Values estimated by a neural network (not calculations):

We ran ML-r2SCAN+rVV10 on InTi2Te4 (P2/m) and found that its unscreened plasma frequency is 1.99 eV.
We ran ML-r²SCAN on YRhZn11 (C2/m) and found that its unscreened plasma frequency is 4.67 eV.
We ran ML-r²SCAN on CaCoRuP2 (I-4m2) and found that its r2SCAN plasma frequency is 3.82 eV.
When La2Ag9Sn4Au (P21/m) is calculated with ML-r²SCAN, the unscreened plasma frequency is 3.49 eV.
When Pu8Al2V2Co3Pt5 (Pmma) is calculated with ML-r2SCAN, from the Fermi surface, the average unscreened plasma frequency is 1.53 eV.
When Sr3Mg2Zn7 (R-3m) is calculated with ML-r2SCAN, from the Fermi surface, the average unscreened plasma frequency is 4.66 eV.
We ran ML-r²SCAN on Sc4CoBi (C2/c) and found that its unscreened plasma frequency is 1.46 eV.
When Ca3IrGa3Sn2 (P-62m) is calculated with ML-r²SCAN, the unscreened plasma frequency is 3.84 eV.
We ran ML-r²SCAN on Ti2V2In3 (C2/m) and found that its unscreened plasma frequency is 1.78 eV.
When Y3IrCu (Pmmn) is calculated with ML-r²SCAN, the unscreened plasma frequency is 2.75 eV.
We ran ML-r²SCAN on Ni2Pt3Al2 (Ibam) and found that its unscreened plasma frequency is 3.78 eV.
When Pd4Pt3Sn (Pmm2) is calculated with ML-r²SCAN, the unscreened plasma frequency is 4.24 eV.
When Co3CGa4 (Pmmm) is calculated with ML-r²SCAN, the unscreened plasma frequency is 3.37 eV.
When YMg2Al4IrRh4 (P-42m) is calculated with ML-r²SCAN, the unscreened plasma frequency is 4.13 eV.
We ran ML-r2SCAN+rVV10 on La6VIn3Bi3 (P-4m2) and found that its unscreened plasma frequency is 1.66 eV.
We ran ML-r²SCAN on MoMnOs4 (C2/m) and found that its unscreened plasma frequency is 4.28 eV.